Im-3m W(110) on I4/mmm Ba2ZnN2(001) / ML-r2SCAN+rVV10 with HSE06 band edges (remark: this method failed a lab check) / Schottky barrier height for electrons 0.94 eV